Formula  Space group  Theory  Mean interband ε2 from 800 to 2500 nm
hexagonal NiCu$_3$  P6$_3$/mmc  ML-DFT (r2SCAN)  33
orthorhombic RaGaP  Pnma  ML-r2SCAN+rVV10  9